Q: What does ML-r2SCAN+rVV10 with HSE06 band edges give for the TiS2/1L BiOCl contact (remark: this method failed a lab check)?
A: The φBn is 1.3 eV.

Q: What does ML-r2SCAN meta-GGA give for TiCo8SnO16 (F-43m)?
A: The bulk modulus B0 is 212 GPa.

Task: estimate the ML-r2SCAN meta-GGA result for Y2GaB2TePd18 (I4/mmm).
Answer: heat of formation -0.5 eV atom⁻¹

Q: What does ML-r2SCAN+rVV10 give for ZnTaO3F (Immm)?
A: The bulk modulus B0 is 152 GPa.